Q: What does ML-r²SCAN+U give for monoclinic VLu₂O₅ (C2/m)?
A: The estimated band gap is 1.14 eV.

Task: estimate the ML-r²SCAN+rVV10 result for InCN2 (R-3m).
Answer: estimated band gap 0.06 eV

Task: estimate the ML-DFT-r2SCAN result for hexagonal Rh₉Ir₂NiCu₄Ta₂ (P6̄m2).
Answer: estimated band gap 0.00 eV

Task: estimate the ML-DFT-r2SCAN result for triclinic MoCoV₂Al₂Mn₂Ti₄ (P1).
Answer: estimated band gap 0.00 eV